Estimated by a model fitted to DFT

With ML-DFT-HSE06, we obtain for vanadium hopping between interstitial positions in silicon carbide (SiC) [No. 216] (3C, q=0) a migration barrier of 2.43 eV.

Calculations on the Zr–vacancy pair moving on the C sublattice in carbon (C) [No. 227] (diamond-cubic, q=+2) with ML-predicted DFT-HSE06 yield a migration barrier of 9.65 eV.

With ML-predicted DFT-r2SCAN, we obtain for Fe hopping between interstitial positions in silicon (Si) (q=+3) a migration barrier of 0.95 eV.

With ML-predicted DFT-r2SCAN, we obtain for the Si–vacancy pair moving on the Zn sublattice in zinc sulfide (ZnS) [No. 216] (zinc-blende, q=0) a migration barrier of 2.21 eV.

Calculations on the Ga–vacancy pair moving on the Be sublattice in beryllium oxide (BeO) [No. 186] (wurtzite, q=-1) with estimated DFT-HSE06 yield a migration barrier of 2.01 eV.

Calculations on Ta hopping between interstitial positions in titanium dioxide (TiO2) [No. 136] (rutile, q=+2) with ML-estimated DFT-HSE06 yield a migration barrier of 1.85 eV.